Estimated by a model fitted to DFT

Q: What does ML-estimated HSE06 give for interstitial Ga next to interstitial Ga in beta-Ga2O3 (space group C2/m) (remark: shallow levels aren't counted)?
A: The (4+/6+) charge transition level above the VBM is 2.83 eV.

Task: estimate the surrogate r²SCAN result for Mn interstitial migration in titanium dioxide (space group P4$_{2}$/mnm, no. 136) (rutile, singly positive).
Answer: migration barrier 0.93 eV

Q: What does ML-HSE06 give for a pair made of a Nb substitutional on Mo and a Ga substitutional on Mo (Nb$_{\mathrm{Mo}}$–Ga$_{\mathrm{Mo}}$) in 2H-molybdenum disulfide (space group P6$_{3}$/mmc, no. 194)?
A: The association energy (Ga$_{\mathrm{Mo}}$ (q = 0) + Nb$_{\mathrm{Mo}}$ (q = -1) + h⁺ -> (Ga$_{\mathrm{Mo}}$-Nb$_{\mathrm{Mo}}$) (q = 0), energy released on pairing) is 0.16 eV.

Q: What does ML-predicted HSE06 give for Ca on Zr's site next to interstitial K in monoclinic ZrO2 (space group P21/c)?
A: The association energy (Ca$_{\mathrm{Zr}}$ (q = -2) + K$_{\mathrm{i}}$ (q = +1) -> (Ca$_{\mathrm{Zr}}$-K$_{\mathrm{i}}$) (q = -1), energy released on pairing) is 0.72 eV.

Q: What does ML-predicted HSE06 give for a pair made of a Hf vacancy and an In substitutional on Hf (V$_{\mathrm{Hf}}$–In$_{\mathrm{Hf}}$) in monoclinic hafnium oxide?
A: The association energy (neutral pair from neutral constituents, energy released on pairing) is 0.8 eV.

Q: What does ML-HSE06 give for Fe migration by the interstitial mechanism in SiGe (space group F-43m) (ordered zinc-blende, charge +2)?
A: The migration barrier is 0.73 eV.

Q: What does ML-estimated HSE06 give for a pair made of a P interstitial and an In substitutional on Ga (P$_{\mathrm{i}}$–In$_{\mathrm{Ga}}$) in 3C-gallium phosphide?
A: The association energy (In$_{\mathrm{Ga}}$ (q = 0) + P$_{\mathrm{i}}$ (q = -1) -> (In$_{\mathrm{Ga}}$-P$_{\mathrm{i}}$) (q = -1), energy released on pairing) is 0.02 eV.

Q: What does surrogate HSE06 give for I on Te's site next to Sr on Cd's site in zinc-blende CdTe (space group F-43m)?
A: The association energy (E$_{F}$ at midgap, energy released on pairing) is 0.18 eV.

Q: What does estimated r²SCAN give for Pd migration by the interstitial mechanism in BeO (space group P63mc) (wurtzite, charge +2)?
A: The migration barrier is 1.46 eV.

Task: estimate the estimated HSE06 result for a pair made of a Mg substitutional on B and a Ge substitutional on B (Mg$_{\mathrm{B}}$–Ge$_{\mathrm{B}}$) in cubic boron nitride (remark: shallow levels aren't counted).
Answer: (0/+) charge transition level above the VBM 0.28 eV

Q: What does surrogate HSE06 give for a pair made of an Y substitutional on Zn and a Sn substitutional on Zn (Y$_{\mathrm{Zn}}$–Sn$_{\mathrm{Zn}}$) in wurtzite zinc oxide (remark: shallow levels aren't counted)?
A: The (2+/3+) charge transition level above the VBM is 1.95 eV.

Task: estimate the ML-estimated HSE06 result for Fe on Al's site next to Na on Al's site in theta-Al2O3 (space group C2/m) (remark: shallow levels aren't counted).
Answer: (3−/2−) charge transition level above the VBM 5.14 eV

Task: estimate the ML-predicted HSE06 result for a pair made of a H interstitial and a Re substitutional on B (H$_{\mathrm{i}}$–Re$_{\mathrm{B}}$) in cubic boron arsenide.
Answer: association energy (neutral pair from neutral constituents, energy released on pairing) 1.56 eV

Q: What does surrogate HSE06 give for a pair made of a Fe substitutional on Al and an As substitutional on N (Fe$_{\mathrm{Al}}$–As$_{\mathrm{N}}$) in wurtzite aluminum nitride?
A: The association energy (As$_{\mathrm{N}}$ (q = 0) + Fe$_{\mathrm{Al}}$ (q = 0) -> (As$_{\mathrm{N}}$-Fe$_{\mathrm{Al}}$) (q = 0), energy released on pairing) is 0.54 eV.

Task: estimate the ML-HSE06 result for a pair made of a vanadium interstitial and a Mn interstitial in c-silicon (remark: shallow levels aren't counted).
Answer: (0/+) charge transition level below the CBM 0.35 eV

Q: What does ML-estimated HSE06 give for S on O's site next to interstitial O in bixbyite In2O3 (space group Ia-3)?
A: The association energy (E$_{F}$ at the CBM, energy released on pairing) is 0.67 eV.

Q: What does ML-predicted HSE06 give for a pair made of a Sr substitutional on Ga and a La substitutional on Ga (Sr$_{\mathrm{Ga}}$–La$_{\mathrm{Ga}}$) in cubic gallium arsenide?
A: The association energy (La$_{\mathrm{Ga}}$ (q = 0) + Sr$_{\mathrm{Ga}}$ (q = 0) -> (La$_{\mathrm{Ga}}$-Sr$_{\mathrm{Ga}}$) (q = 0), energy released on pairing) is 0.13 eV.

Q: What does ML-estimated HSE06 give for a pair made of a Mn interstitial and an Al substitutional on Zn (Mn$_{\mathrm{i}}$–Al$_{\mathrm{Zn}}$) in IGZO (space group P2/m, no. 10) (an ordered alloy)?
A: The association energy (neutral pair from neutral constituents, energy released on pairing) is 0.01 eV.

Q: What does ML-predicted HSE06 give for Mg on Zn's site next to a vacancy of S in zinc-blende ZnS (space group F-43m) (remark: shallow levels aren't counted)?
A: The (2−/−) charge transition level above the VBM is 3.22 eV.

Task: estimate the surrogate HSE06 result for a pair made of a Sn substitutional on Ga and an Ag substitutional on Ga (Sn$_{\mathrm{Ga}}$–Ag$_{\mathrm{Ga}}$) in wurtzite gallium nitride (space group P6$_{3}$mc, no. 186).
Answer: association energy (Ag$_{\mathrm{Ga}}$ (q = -1) + Sn$_{\mathrm{Ga}}$ (q = +1) -> (Ag$_{\mathrm{Ga}}$-Sn$_{\mathrm{Ga}}$) (q = 0), energy released on pairing) 0.54 eV

Q: What does ML-estimated HSE06 give for a pair made of a Cr interstitial and a P substitutional on Hf (Cr$_{\mathrm{i}}$–P$_{\mathrm{Hf}}$) in HZO (space group Pc, no. 7) (an ordered alloy)?
A: The association energy (P$_{\mathrm{Hf}}$ (q = -3) + Cr$_{\mathrm{i}}$ (q = 0) -> (P$_{\mathrm{Hf}}$-Cr$_{\mathrm{i}}$) (q = -3), energy released on pairing) is 1.82 eV.

Q: What does estimated HSE06 give for La on Ge's site next to interstitial Cr in rutile GeO2 (space group P42/mnm)?
A: The association energy (La$_{\mathrm{Ge}}$ (q = -1) + Cr$_{\mathrm{i}}$ (q = +3) -> (La$_{\mathrm{Ge}}$-Cr$_{\mathrm{i}}$) (q = +2), energy released on pairing) is 1.66 eV.

Q: What does surrogate r²SCAN give for I interstitial migration in zinc telluride (space group F$\bar{4}$3m, no. 216) (zinc-blende, triply positive)?
A: The migration barrier is 1.18 eV.

Q: What does estimated r²SCAN give for N migration by the interstitial mechanism in Nb (space group Im-3m) (bcc)?
A: The migration barrier is 1.29 eV.